Surrogate-model predictions

According to estimated HSE06, the N_O-Na_Ge pair in rutile GeO2 in P42/mnm (remark: shallow levels aren't counted) has a transition level above valence band (+3/+1) of 1.15 eV.
According to ML-predicted HSE06, As on the O sublattice in the first coordination shell of the Ba-on-Ce substitution in cubic CeO2 has a binding energy (positive if they attract) (between neutral defects) of 3.05 eV.
According to estimated HSE06, the Au_Si-Pt_Si complex in diamond cubic Si has a neutral complex dissociation energy of 1.48 eV.
At the ML-predicted HSE06 level, Mn replacing a Hf atom paired with interstitial N in ferroelectric orthorhombic HfO2 shows a neutral-state association energy of 1.52 eV.
According to ML-estimated r2SCAN, F(i) with charge +1 in rutile TiO2 has a long-range migration barrier of 1.51 eV.
At the ML-estimated HSE06 level, a single Co interstitial next to substitutional Ga on the W site in bulk 2H-WSe2 shows a neutral complex dissociation energy of 1.82 eV.
According to ML-estimated r2SCAN, Pd on interstitial sites, q = +1 in ZnS in F-43m (zinc-blende) has a migration energy of 0.35 eV.
At the estimated HSE06 level, Te at an O site paired with interstitial Ga in β-Ga2O3 (remark: shallow levels aren't counted) shows a thermodynamic +7/+5 level above the valence band of 0.21 eV.
At the ML-predicted HSE06 level, a nearest-neighbor pair of substitutional Zr on the Si sublattice and Te on the O site in α-quartz SiO2 in P3221 shows a binding energy associated with Te_O(+1) + Zr_Si(0) → Te_O–Zr_Si(+1) of 1.17 eV.
According to ML-estimated HSE06, the first-neighbour pair formed by the Be interstitial and substitutional Mg on the Ga site in zinc-blende GaP in F-43m has a binding energy (positive if they attract) (Fermi level at the conduction band's bottom) of 0.2 eV.
According to ML-predicted HSE06, Ga in interstitial configuration in the -1 charge state in Al2O3 in C2/m (θ-phase) has a migration barrier of 0.46 eV.
According to ML-estimated HSE06, a nearest-neighbor pair of Zr at a Zn site and a Ta_Zn substitution in wurtzite ZnO has a binding energy evaluated at mid-gap of -2.17 eV.